Machine-learning estimates, not calculations

We ran estimated r2SCAN+rVV10 on trigonal La2O3 (01-11)/SrF2 (111) and found that its work of separation is 0.87 J/m².